glassy AlSiYBO$_{x}$N$_{y}$ (Al:Si:Y:B = 45:38:12:5, O:N = 51:49) by ML-r²SCAN with HSE06's shift (remark: a learned potential made the glass; this method failed a lab check) -> estimated E$_{Tauc}$ 4.70 eV